Machine-learning estimates, not calculations

| Formula | Method | Remark | Work of separation [J/m²] |
|---|---|---|---|
| Sc(0001) on BeO(11−20) (wurtzite structure) | ML-estimated r2SCAN+rVV10 | this method failed a lab check: a work of adhesion's change between two substrates | 1.3 |